{"formula": "Tb0.9Mg0.1O1.45/Ge insulator-semiconductor interface", "xc": "ML-r2SCAN with hybrid band edges", "remark": "a learned potential made the glass; this method failed a lab check; 4f levels left out", "ΔEc (Tb0.9Mg0.1O1.45 relative to Ge) [eV]": 2.44}
{"formula": "Nb0.8Al0.2O2.3/InAs insulator-semiconductor interface", "xc": "ML-r2SCAN with hybrid band edges", "remark": "a learned potential made the glass; this method failed a lab check", "ΔEc (Nb0.8Al0.2O2.3 relative to InAs) [eV]": 2.18}
{"formula": "amorphous Ga0.8Hf0.2O1.37N0.15 on monolayer WS2", "xc": "ML-r2SCAN with hybrid band edges", "remark": "a learned potential made the glass; this method failed a lab check", "ΔEc (Ga0.8Hf0.2O1.37N0.15 relative to WS2) [eV]": 0.29}
{"formula": "ZrO0.44N1.04/4H-SiC insulator-semiconductor interface", "xc": "ML-r2SCAN with hybrid band edges", "remark": "a learned potential made the glass; this method failed a lab check", "ΔEc (Zr1O0.44N1.04 relative to 4H-SiC) [eV]": -0.70}